# Machine-learning estimates

We ran ML-r2SCAN+U and HSE06 on ZnGa2SiO6 (P42/nmc) and found that its optical dielectric constant is 3.3.